# Predictions of a model fitted to DFT for known or invented materials (not simulated directly)

SrPb₂GdGaTi₃O₁₂ (P2₁), substitutional Al on the Ti site (AlTi) by an ML model of the study of a defect (r2SCAN, against HSE06's band edges, with one trapped carrier's self-interaction removed) (remark: further charges may be stable) -> defect's formation energy in mid-gap, under the growth that favours it -0.01 eV
CaMgZnMoN₄ (P2₁), for T = 300 K by ML-r2SCAN -> isotopically pure lattice thermal conductivity 8.3 W/(m K)